Output of a DFT surrogate for real and hypothetical materials (not first-principles results):

When BaSnGe (Pnma) (temperature: 300) is calculated with ML-DFT (r2SCAN), the average LTC at 300 K excluding isotope scattering, from r2SCAN Boltzmann transport calculations is 0.67 W/mK.

We ran ML-DFT (r2SCAN) on ScAlTeO6 (P312) (temperature: 300) and found that its average LTC at 300 K excluding isotope scattering, from r2SCAN Boltzmann transport calculations is 15.1 W/mK.

We ran ML-r2SCAN+U on FeAs₃O₉ (P2₁) (at T = 300 K) and found that its lattice contribution to thermal conductivity in the isotopically pure limit is 2.04 W/mK.

We ran ML-DFT (r2SCAN) on ordered BeTe₀.₂₅S₀.₇₅ (I4̄2m) (at T = 300 K) and found that its lattice contribution to thermal conductivity in the isotopically pure limit is 45 W/mK.

We ran ML-r2SCAN+U on Ti₁₆O₃₁ (Cm) (at T = 300 K) and found that its lattice contribution to thermal conductivity in the isotopically pure limit is 3.3 W/mK.

We ran ML-r2SCAN+rVV10 on Cd₂Li₆AsPSeS (R3̄m) (at T = 300 K) and found that its lattice contribution to thermal conductivity in the isotopically pure limit is 2.17 W/mK.

When Al₁₀MgO₁₆ (R3m) is calculated with ML-DFT (r2SCAN), the average LTC at 300 K excluding isotope scattering, from r2SCAN Boltzmann transport calculations is 25.6 W/mK.

When VTa₉O₂₅ (I4̄) (at T = 300 K) is calculated with ML-r2SCAN+U, the lattice contribution to thermal conductivity in the isotopically pure limit is 3.3 W/mK.